rhombohedral CdAlSbS (space group R3m, #160) by ML-HSEsol -> predicted band gap Eg 0.91 eV
monoclinic CsMn3O6 (space group C2/m, #12), (20-1) surface by ML-r²SCAN -> surface energy σ 0.42 J m⁻²
tetragonal AgBe2GaSe4 (space group I-42m, #121), selenium vacancy, in the growth that favours it most by ML-r²SCAN with HSE06 band edges (remark: further charges may be stable) -> midgap formation energy 2.07 eV
orthorhombic CsAgHfTe3 (space group Cmcm, #63), (130) surface by ML-r²SCAN -> electron work function 3.93 eV
Au2HfAl (space group Fm-3m), (111) surface by ML-r²SCAN -> surface energy σ 1.19 J m⁻²
monoclinic AgInSeS (space group Cc, #9), substitutional nitrogen impurity at the selenium site by ML-HSE (remark: further charges may be stable) -> ε(0/-1) − Ev 0.42 eV
monolayer ZrS2 on TaN(100) by ML-r²SCAN+rVV10 -> Wad (unrelaxed) 2.10 J m⁻²
monoclinic LuTaO4 (space group P2/c, #13), substitutional nitrogen impurity at the oxygen site by an ML model of the study of a defect (r²SCAN, against HSE06's band edges) (remark: further charges may be stable) -> mid-gap defect formation energy in the most favourable chemical-potential limit 1.37 eV
orthorhombic Dy5Bi3 (space group Pnma, #62) by ML-r²SCAN+rVV10 -> compression modulus 65 GPa
P6_3/mmc TaS2(0001) grown on Cmce Bi2TeO6(111) by ML-r²SCAN+rVV10 (remark: this method failed a lab check) -> separation work 0.44 J m⁻²
CaSc2F8 (space group I-42m) by ML-r²SCAN -> valence-band hole effective mass 7.2 m_0
R-3c InF3(10-14) on P42/mnm RuO2(100) by ML-r²SCAN+rVV10 (remark: this method failed a lab check) -> separation work 1.60 J m⁻²